Estimated by a model fitted to DFT

According to ML-HSE06, the C(Hf)–F(i) complex in m-HfO2 has a binding energy (positive if they attract) (Fermi level at the host's own trapped hole's level) of 0.57 eV.